Predictions of a model fitted to DFT (not first-principles results).

1. monoclinic BiNa2NdS2Te2 [P21/m, #11]: ML-r2SCAN+rVV10 m_e* 0.4 mₑ